Estimates, from a fitted model

Columns: ML-estimated band gap [eV]; ML-estimated Hill shear modulus [gigapascals]; ML-estimated melting point [K]; ML-estimated thermal expansion coefficient [ppm/K]
SrSb2S4, 1.78 16.2 960 17.0
SeI2O6, 3.21 15.8 590 27.5
potassium terbium selenide KTbSe2, 3.02 24.4 1700 16.3
EuCsSiTe4, 1.26 8.3 1000 21.8
CsKCl2, 8.18 8.5 920 40.4
Ga2Rb2S6Sn, 2.72 12.6 1100 19.4
trigonal Ba2Cl5O6 [P-31m], 4.55 10.8 600 30.1
Ce2SrNa3SbS7, 2.02 23.3 1400 16.6
iron scandium oxide Fe1.6Sc0.4O3, 1.98 77 1800 9.4
Ge0.1SPb0.9, 0.84 22.7 1100 19.9
Sb13Br3O17, 2.83 19.2 930 17.1
calcium strontium magnesium phosphide CaSrMgP2, 1.97 34.6 1600 13.2
AsPAg0.9Au0.1, 0.95 25.6 890 13.3
Ba10Ge16Bi6O51, 3.58 34.5 1400 8.4
BaK(BS2)3, 3.41 10.1 920 19.9
lithium sodium iridium oxide Li0.05Na1.95IrO3, 0.33 36.8 1200 18.7
KMg4B3O9, 5.82 51 1600 12.6
FeS0.98Se0.02, 0.82 34.3 1400 17.8
O0.7Te0.3, 3.09 32.2 970 13.1
europium lead sulfide Eu0.08Pb0.92S, 0.77 27.9 1300 19.5
Y0.4Tb0.6O0.7H1.6, 2.88 57 1600 12.7
tetragonal MnY2Ge2S6O [P-421m], 2.45 29.5 1300 8.6
Sr2Zn0.9Ni0.1TeO6, 4.09 51 1800 11.9
SrCsCO3F, 6.36 21.8 1300 19.0